Output of a DFT surrogate for possibly hypothetical materials (not simulated directly):

ML-r2SCAN gives SrCoO2 (P3_121, no. 152) a longitudinal g_max of 106 mV m/N.